{"compound": "CaZr5ZnNiIr5", "space_group": "P321", "method": "ML-r2SCAN meta-GGA", "elastic constant C12 [GPa]": 130}
{"compound": "HfVCu4", "space_group": "F-43m", "method": "ML-r2SCAN meta-GGA", "elastic constant C12 [GPa]": 106}
{"compound": "Ti4Al3Co3Ni3", "space_group": "Pmmm", "method": "ML-r2SCAN meta-GGA", "elastic constant C12 [GPa]": 118}
{"compound": "MgZn4Se5", "space_group": "P2/c", "method": "ML-r2SCAN+rVV10", "elastic constant C12 [GPa]": 42}
{"compound": "Hf7Mg8ZrTi7Ag", "space_group": "P4/mbm", "method": "ML-r2SCAN meta-GGA", "elastic constant C12 [GPa]": 33}
{"compound": "Ca8Nb2Sb4MoO9", "space_group": "I4/mmm", "method": "ML-r2SCAN+rVV10", "elastic constant C12 [GPa]": 66}
{"compound": "Sb2GaAl", "space_group": "P4/mmm", "method": "ML-r2SCAN meta-GGA", "elastic constant C12 [GPa]": 41}
{"compound": "LaMn3Cr6Ge6Au11", "space_group": "P3m1", "method": "ML-r2SCAN meta-GGA", "elastic constant C12 [GPa]": 86}
{"compound": "MgIn2HgAs4", "space_group": "P-31m", "method": "ML-r2SCAN+rVV10", "elastic constant C12 [GPa]": 46}
{"compound": "EuMn7O12", "space_group": "Im-3", "method": "ML-r2SCAN+U", "elastic constant C12 [GPa]": 154}
{"compound": "Nb14GeB2C3", "space_group": "Pmmm", "method": "ML-r2SCAN meta-GGA", "elastic constant C12 [GPa]": 145}
{"compound": "LaHf3Ni6Ge8Pd2", "space_group": "Pmm2", "method": "ML-r2SCAN meta-GGA", "elastic constant C12 [GPa]": 108}